Estimates for ideal, clean interfaces

According to ML-estimated r2SCAN+rVV10, a film of Co(111) [Fm-3m] on TaNi2(110) [I4/mmm] has a work of separation W_sep of 4.6 J/m^2.
At the ML-estimated r2SCAN+rVV10 level, a film of Cu2O(110) [Pn-3m] on TaRuSb(110) [F-43m] shows a work of separation W_sep of 2.5 J/m^2.
At the ML-estimated r2SCAN+rVV10 level, a film of ThOTe(001) [P4/nmm] on Ba3TiS5(001) [I4/mcm] shows a work of separation W_sep of 0.6 J/m^2.
According to ML-estimated r2SCAN+rVV10, a film of Y5Si3(10-10) [P6_3/mcm] on MoSi2(101) [I4/mmm] has a work of separation W_sep of 3.4 J/m^2.
According to ML-estimated r2SCAN+rVV10, P21/c As2S3(010) on R3m CsGeI3(11-20) has a work of separation W_sep of 0.2 J/m^2.
At the ML-estimated r2SCAN+rVV10 level, a film of Li2S(110) [Fm-3m] on SrPo(100) [Fm-3m] shows a work of separation W_sep of 0.4 J/m^2.
At the ML-estimated r2SCAN+rVV10 level, a film of RbLaS2(10-11) [R-3m] on SnS2(0001) [P-3m1] shows a work of separation W_sep of 0.2 J/m^2.
According to ML-estimated r2SCAN+rVV10, a film of Ni2Si(100) [Pnma] on SrO(100) [Fm-3m] (remark: this method failed a lab check: work of separation) has a work of separation W_sep of 1.7 J/m^2.
At the ML-estimated r2SCAN+rVV10 level, P63/mmc C(0001) on Pm-3m FeRh(100) shows a work of separation W_sep of 1.4 J/m^2.
At the ML-estimated r2SCAN+rVV10 level, a film of Mo5Si3(100) [I4/mcm] on HfH2(112) [I4/mmm] shows a work of separation W_sep of 3.4 J/m^2.
At the ML-estimated r2SCAN+rVV10 level, a film of CdSnAs2(101) [I-42d] on NbRuSb(110) [F-43m] shows a work of separation W_sep of 1.8 J/m^2.
According to ML-estimated r2SCAN+rVV10, P63/mmc Ti3SiC2(10-12) on P6/mmm TaB2(10-12) has a work of separation W_sep of 4.3 J/m^2.